K3AuTe2 [R-3c] by ML-r2SCAN and r2SCAN+rVV10 => real part of the refractive index 1.95